Estimated by a model fitted to DFT

Q: What does surrogate HSE06 give for the nearest-neighbour pair of substitutional Cd on the Si site and a single Cd atom replacing Si in beta-Si3N4 in P63/m?
A: The charge-conserving binding energy for Cd_Si(-1) + Cd_Si(0) → Cd_Si–Cd_Si(-1) is 0.6 eV.

Q: What does ML-estimated HSE06 give for the Ga_S-V_Mo complex in bulk 2H-MoS2?
A: The binding energy of the pair in charge state 0 is 2.89 eV.

Q: What does surrogate HSE06 give for one O atom in an interstitial position as a nearest neighbour of Li at an interstitial site in β-Ga2O3?
A: The binding energy for E_F pinned at the host's own trapped hole's level is -0.18 eV.

Task: estimate the estimated HSE06 result for C on N's site next to Sc on B's site in cubic BN.
Answer: binding energy (attraction positive) for C_N(-1) + Sc_B(0) → C_N–Sc_B(-1) -0.61 eV

Q: What does ML-predicted HSE06 give for interstitial Ga next to interstitial Li in wurtzite GaN?
A: The binding energy (positive if they attract) (between neutral defects) is 0.39 eV.

Task: estimate the ML-predicted HSE06 result for the Fe-on-Ti substitution as a nearest neighbour of S at a site normally held by O in antiferrodistortive SrTiO3.
Answer: energy gain upon Fe_Ti(-2) + S_O(0) → Fe_Ti–S_O(-2) 0.3 eV

Q: What does estimated HSE06 give for Cd at a site normally held by Hf immediately neighbouring Ta substituting for Hf in polar orthorhombic HfO2?
A: The binding energy (positive if they attract) (Cd_Hf(-2) + Ta_Hf(-3) → Cd_Hf–Ta_Hf(-5)) is -0.6 eV.

Task: estimate the surrogate HSE06 result for a copper interstitial beside a molybdenum atom occupying an aluminum site in α-Al2O3.
Answer: complex binding energy for total charge 0 1.42 eV

Task: estimate the ML-HSE06 result for Cr on Si's site next to P on Si's site in SiGe, ordered as zinc blende (the real alloy is random).
Answer: binding energy of the 0 complex 0.37 eV

Q: What does estimated HSE06 give for a single Sb atom replacing Sn with substitutional Br on the O site as its nearest neighbour in rutile SnO2 in P42/mnm?
A: The binding energy (positive if they attract) (Fermi level at mid-gap) is -0.56 eV.

Task: estimate the ML-predicted HSE06 result for substitutional Ta on the Si site and a single Pd atom replacing Si side by side in diamond cubic Si.
Answer: binding energy of the -1 complex 1.13 eV

Task: estimate the surrogate HSE06 result for a Bi_Si substitution paired with Si on the C site in 4H-SiC.
Answer: charge-conserving binding energy for Bi_Si(-1) + Si_C(0) → Bi_Si–Si_C(-1) 0.28 eV

Task: estimate the ML-estimated HSE06 result for Y on Zr's site next to Zn on Zr's site in monoclinic ZrO2.
Answer: association energy for Y_Zr(0) + Zn_Zr(+1) → Y_Zr–Zn_Zr(+1) 1 eV

Task: estimate the ML-estimated HSE06 result for the nearest-neighbour configuration of La on the Al sublattice and an interstitial H atom in w-AlN.
Answer: binding energy evaluated at mid-gap 0.87 eV

Q: What does surrogate HSE06 give for F on the O site next to a Fe_i interstitial in bixbyite Sc2O3?
A: The binding energy of the neutral pair is 0.51 eV.

Task: estimate the ML-estimated HSE06 result for a nearest-neighbor pair of Te replacing a Ge atom and a Sn atom occupying a Ge site in germanium.
Answer: reaction energy gain for Sn_Ge(0) + Te_Ge(+2) → Sn_Ge–Te_Ge(+2) 0.06 eV